| compound | symmetry | method | remark | result |
|---|---|---|---|---|
| Tm2CuIn4O10 | P21/c | ML-r2SCAN and HSE06 | - | total (electronic + ionic) dielectric constant 16.0 |
| amorphous SiO2/HfO2 with an oxide layer of 75% Pb and 25% Al | - | ML-r2SCAN | a learned potential made the glass; this method failed a lab check; the HfO2 is largely crystalline | threshold voltage shift -0.753 V |
| crystalline W3TiN4 on amorphous HfO2 | - | ML-r2SCAN | a learned potential made the glass; this method failed a lab check | Φ$_{m}$,eff 4.21 eV |
| Mn$_{2}$CaF$_{10}$ | C2, no. 5 | ML-r2SCAN+U | - | bulk elastic modulus 25.8 GPa |